These calculated values have been blurred a little, so none is exact.

For reference, the approximate HSE metastable transition level ε(7+/6+) measured from the VBM for C on O's site next to a vacancy of O in monoclinic HfO2 (P21/c) (remark: C_O–v_O(+6) may not be converged) is -0.1 eV.
In the approximate HSE description of a tantalum–magnesium defect pair (Ta$_{\mathrm{Zr}}$–Mg$_{\mathrm{Zr}}$) in monoclinic zirconium(IV) oxide, the metastable transition level ε(0/-) measured from the VBM is 0.65 eV.
Method: approximate r²SCAN; property: metastable transition level ε(2+/+) measured from the VBM; structure: a nitrogen–aluminum defect pair (N$_{\mathrm{O}}$–Al$_{\mathrm{Zr}}$) in monoclinic zirconium(IV) oxide (P2$_{1}$/c); value: 1.79 eV.
In the approximate HSE description of a carbon–carbon defect pair (C$_{\mathrm{O}}$–C$_{\mathrm{O}}$) in hafnium(IV) oxide (Pca2$_{1}$) (remark: C_O–C_O(+4) may not be converged; a level of C_O–C_O may be missing), the metastable transition level ε(5+/4+) measured from the VBM is 0.93 eV.
We consider interstitial oxygen (O$_{\mathrm{i}}$) in monoclinic hafnium(IV) oxide (P2$_{1}$/c), for which the approximate PBE0 metastable transition level ε(-/2-) measured from the VBM is 2.32 eV.
With the approximate HSE functional, the metastable transition level ε(+/0) measured from the VBM for hydrogen in an interstitial position (H$_{\mathrm{i}}$) in cubic calcium difluoride works out to about 7.0 eV.
For a silicon–germanium defect pair (Si$_{\mathrm{Al}}$–Ge$_{\mathrm{Al}}$) in aluminium nitride, we find the approximate HSE metastable transition level ε(+/0) measured from the VBM to be 4.25 eV.
Turning to an oxygen–zirconium defect pair (O$_{\mathrm{i}}$–Zr$_{\mathrm{La}}$) in A-type lanthanum sesquioxide, the approximate r²SCAN metastable transition level ε(-/2-) measured from the VBM amounts to about 4.21 eV.
The metastable transition level ε(+/0) measured from the VBM that approximate r²SCAN assigns to a hafnium–germanium defect pair (Hf$_{\mathrm{Y}}$–Ge$_{\mathrm{Y}}$) in cubic yttrium sesquioxide (Ia$\bar{3}$) is 1.9 eV.
Question: For Ta on Hf's site next to Zr on Hf's site in HfO2 (Pca21), what is the metastable transition level ε(2-/3-) measured from the VBM in approximate HSE? Answer: about 4.96 eV.
With approximate HSE, the metastable transition level ε(4+/3+) measured from the VBM for an yttrium–carbon defect pair (Y$_{\mathrm{Zr}}$–C$_{\mathrm{O}}$) in hafnium zirconate (Pc, ordered alloy) (remark: the host may rearrange around C_O–Y_Zr(+3)) is about 1.64 eV.
The metastable transition level ε(0/-) measured from the VBM for a calcium substitutional on hafnium (Ca$_{\mathrm{Hf}}$) in monoclinic hafnium(IV) oxide (remark: the host may rearrange around Ca_Hf(0)), according to approximate PBE0, is 2.11 eV.
Modelling a hydrogen–boron defect pair (H$_{\mathrm{i}}$–B$_{\mathrm{Mg}}$) in magnesium monoxide with approximate HSE, one finds that the metastable transition level ε(+/0) measured from the VBM is about 2.1 eV.
Method: approximate r²SCAN; property: metastable transition level ε(5+/4+) measured from the VBM; structure: a molybdenum–carbon defect pair (Mo$_{\mathrm{In}}$–C$_{\mathrm{O}}$) in cubic diindium trioxide (remark: a level of C_O–Mo_In may be missing); value: about 0.02 eV.
The value we adopt for the approximate r²SCAN metastable transition level ε(5+/4+) measured from the VBM of a hydrogen–nitrogen defect pair (H$_{\mathrm{i}}$–N$_{\mathrm{O}}$) in bixbyite diindium trioxide (remark: N_O–H_i(+4) may not be converged) is -1.06 eV.
The approximate HSE value of the metastable transition level ε(0/-) measured from the VBM for Ge on Zr's site next to Nb on Zr's site in monoclinic ZrO2 (P21/c) is about 3.1 eV.
In the case of a vacancy–tin defect pair (V$_{\mathrm{Ga}}$–Sn$_{\mathrm{Ga}}$) in monoclinic gallium sesquioxide (remark: Sn_Ga–v_Ga can rearrange into a lower defect), the metastable transition level ε(+/0) measured from the VBM from approximate r²SCAN is -0.23 eV.
Note on a nitrogen–calcium defect pair (N$_{\mathrm{O}}$–Ca$_{\mathrm{Al}}$) in corundum (aluminum(III) oxide): metastable transition level ε(+/0) measured from the VBM with approximate HSE is 2.06 eV.
